# Values estimated by a neural network (not first-principles results)

Crystal	Space group	Case	Functional	Remark	E_vac − E_VBM [eV]
trigonal Li2ZrN2 (lithium zirconium nitride)	P-3m1	(0001) surface plane	ML-r2SCAN meta-GGA	-	2.35
monoclinic Cr2Te4O11	P2_1	(100) surface plane	ML-r2SCAN meta-GGA	-	5.79
orthorhombic Ca4Sn3O10	Pbca	(001) surface plane	ML-r2SCAN meta-GGA	-	4.95
orthorhombic Gd3ScAs4O16	Amm2	(013) surface plane	ML-r2SCAN+U	-	7.37
triclinic C16H18Se2	P-1	(001) surface plane	ML-r2SCAN+rVV10	-	4.64
LiAl2PS2	Pnnm	(010) surface	ML-r2SCAN+rVV10	-	5.37
orthorhombic Ra4P2O	Cmce	(010) surface plane	ML-r2SCAN+rVV10	-	2.68
CrSm2O6	Pnnm	(310) surface	ML-r2SCAN meta-GGA	4f levels left out	6.39
orthorhombic La3AlSe6	Cmc2_1	(110) surface plane	ML-r2SCAN+rVV10	-	5.05
Li4Mg8BiTe4As3	P1	(201) surface	ML-r2SCAN+rVV10	-	4.76
orthorhombic Th5PbO12	Pca2_1	(100) surface plane	ML-r2SCAN meta-GGA	-	6.09
tetragonal ordered Ga0.25Al0.75Sb	I-42m	(102) surface plane	ML-r2SCAN meta-GGA	-	5.02
monoclinic CrAs2O7	P2_1	(001) surface plane	ML-r2SCAN+U+rVV10	-	8.76
La6Cr2Bi3IrO18	P3m1	(0001) surface	ML-r2SCAN meta-GGA	-	3.39
KTaWN4	P-3	(0001) surface	ML-r2SCAN+rVV10	-	4.63
triclinic Sr2La8SnSi5O26	P1	(1-10) surface plane	ML-r2SCAN meta-GGA	-	5.60
monoclinic MgGeO3 (magnesium metagermanate)	P2_1/m	(11-2) surface plane	ML-r2SCAN meta-GGA	-	7.34
Pb8I2O15	P-31m	(0001) surface	ML-r2SCAN meta-GGA	-	5.77
orthorhombic SrHf2O5	Fddd	(110) surface plane	ML-r2SCAN meta-GGA	-	5.85
orthorhombic Nb2Al2SnMo2O10	Ama2	(120) surface plane	ML-r2SCAN meta-GGA	-	4.53
rhombohedral Ba2NiTe3O12	R-3m	(10-11) surface plane	ML-r2SCAN+U	-	5.18
orthorhombic (PO2)SbF6	Cmmm	(010) surface plane	ML-r2SCAN+rVV10	-	9.89
PdCO4	Pmn21	(010) surface	ML-r2SCAN meta-GGA	-	7.85
CdZn3TeSe3	R3m	(11-20) surface	ML-r2SCAN+rVV10	-	5.70